ML estimates for materials that may not exist:

| formula | symmetry | functional | conduction-band effective mass [m0] |
|---|---|---|---|
| ZnSeO4 | I-4 | ML-HSE06 with spin-orbit coupling where it matters, over all directions | 0.56 |